# Surrogate-model predictions

- NdAlO3 (Pnma), (100) surface, from the bulk band edges: ML-r²SCAN+U (remark: 4f levels left out) VBM depth below vacuum 6.96 eV